Estimated by a model fitted to DFT

According to ML-predicted r2SCAN+rVV10, Pm-3m PaIr3(100) on P-6m2 WC(11-20) has a work of separation of 4.75 J/m². According to ML-predicted r2SCAN+rVV10, a Pnma TiSi(110)/F-43m TmNiSb(110) junction (remark: this method failed a lab check: work of separation) has a work of separation of 2.21 J/m². At the ML-predicted r2SCAN+rVV10 level, a P6_3/mcm Ti5Si3(0001)/Fm-3m ThN(111) junction shows a work of separation of 2.93 J/m². At the ML-predicted r2SCAN+rVV10 level, Pm-3n Nb3Au(100) on Cmcm ScGe(111) shows a work of separation of 3.07 J/m².